Rough figures, taken from calculations and perturbed at random

[approximate DFT-HSE06] diamond cubic Si in Fd-3m, cubic, pair made of a single vacancy and an interstitial lithium atom: binding energy Eb (isolated defects minus complex) for V_Si^0 + Li_i^+1 → (V_Si-Li_i)^+1 = 0.13 eV
[approximate DFT-HSE06] β-Ga2O3 in C2/m, Al on Ga's site next to a vacancy of Ga (remark: Al_Ga–v_Ga can rearrange into a lower defect; v_Ga can rearrange into a lower defect): binding energy Eb (isolated defects minus complex) for Al_Ga^0 + V_Ga^-3 → (Al_Ga-V_Ga)^-3 = -0.15 eV
[approximate DFT-HSE06] monoclinic ZrO2 in P2_1/c, monoclinic, pair made of carbon on the oxygen site and yttrium on the zirconium site: binding energy Eb (isolated defects minus complex) for n-type limit, EF = Ec = -0.83 eV
[approximate DFT-HSE06] hexagonal GaN, pair made of silicon on the gallium site and the nitrogen self-interstitial: binding energy Eb (isolated defects minus complex) for Si_Ga^+1 + N_i^-1 → (Si_Ga-N_i)^0 = 1.63 eV
[approximate DFT-HSE06] alpha-quartz SiO2 in P3_221, trigonal, pair made of arsenic on the silicon site and a silicon vacancy (remark: As_Si–v_Si(-5) can rearrange into a lower defect; the host may rearrange around As_Si–v_Si(-5); As_Si–v_Si(-5) may not be converged; v_Si(-4) may not be converged): binding energy Eb (isolated defects minus complex) for As_Si^-1 + V_Si^-4 → (As_Si-V_Si)^-5 = -1.13 eV
[approximate DFT-HSE06] HfO2 in Pca21, N on O's site next to Ta on Hf's site (remark: some electrons of N_O–Ta_Hf(-4) may be the host's own; some electrons of Ta_Hf(-3) may be the host's own): binding energy Eb (isolated defects minus complex) for N_O^-1 + Ta_Hf^-3 → (N_O-Ta_Hf)^-4 = -0.69 eV
[approximate DFT-HSE06] rock-salt MgO, pair made of sodium on the magnesium site and sodium on the magnesium site: binding energy Eb (isolated defects minus complex) for Na_Mg^-1 + Na_Mg^0 → (Na_Mg-Na_Mg)^-1 = 0.39 eV
[approximate DFT-HSE06] alpha-Al2O3 in R-3c, C on O's site next to C on O's site (remark: C_O–C_O(+8) may not be converged; the host may rearrange around C_O–C_O(+8); C_O(+4) may not be converged; a level of C_O–C_O may be missing): binding energy Eb (isolated defects minus complex) for C_O^+4 + C_O^+4 → (C_O-C_O)^+8 = -2.54 eV
[approximate DFT-HSE06] 4H-SiC in P6_3mc, hexagonal, pair made of oxygen on the carbon site and oxygen on the carbon site: binding energy Eb (isolated defects minus complex) for EF = Ev + Eg/2 = 0.24 eV